Estimates for ideal, clean interfaces

Within ML-r2SCAN+rVV10, Cu3Au(111) on CaMoO4(001) (scheelite structure) (remark: this method failed a lab check: a work of adhesion's change between two substrates) is found to have a work of separation of 0.5 J/m².
Within ML-r2SCAN+rVV10, a film of 413 MAX phase AlTi4N3(0001) on trigonal BaMg2As2(0001) (remark: this method failed a lab check: work of separation) is found to have a work of separation of 2 J/m².
Within ML-r2SCAN+rVV10, Im-3m Li(111) on P-3m1 CaZn2As2(0001) (remark: this method failed a lab check: work of separation) is found to have a work of separation of 1.5 J/m².
a film of cubic TiW(100) [bcc (100)] on cubic CdTe(100) was studied in ML-r2SCAN+rVV10 (remark: this method failed a lab check: work of separation), where its work of separation equals 2.1 J/m².